Estimated by a model fitted to DFT

At the ML-estimated HSE06 level, a Se substitutional on Si adjacent to a F substitutional on C in 4H-SiC shows a binding energy (positive if they attract) (F_C(+1) + Se_Si(0) → F_C–Se_Si(+1)) of 2.44 eV.

At the ML-predicted HSE06 level, In on Hf's site next to a vacancy of Hf in monoclinic HfO2 (P21/c) shows a binding energy (positive if they attract) (In_Hf(-1) + v_Hf(-4) → In_Hf–v_Hf(-5)) of -0.66 eV.

According to ML-predicted HSE06, a Si substitutional on N adjacent to a Be substitutional on Ga in wurtzite GaN (P6₃mc, no. 186) has a binding energy (positive if they attract) (Be_Ga(-1) + Si_N(-1) → Be_Ga–Si_N(-2)) of -0.28 eV.